Estimates for ideal, clean interfaces

Compound	Theory	Remark	W_sep [J m-2]
Fd-3m YNi2(110) on P-3m1 Ba5Nb4O15(0001)	ML-estimated r2SCAN+rVV10	this method failed a lab check: work of separation	1.46
GaPO4(10-12) covered by Sr4P2O(001)	ML-estimated r2SCAN+rVV10	-	1.71